Learned estimates of DFT results for possibly hypothetical materials (not first-principles results).

| crystal | functional | remark | density ρ [g cm⁻³] |
|---|---|---|---|
| non-crystalline B2O3-La2O3-TiO2-SiO2 (27.2 mol% La2O3, 25.6 mol% TiO2 and 14.4 mol% SiO2, balance B2O3) | ML-r²SCAN+rVV10 | a learned potential made the glass | 4.3 |
| amorphous Y49Sc45Sr6 oxide | ML-r²SCAN+rVV10 | a learned potential made the glass | 4.6 |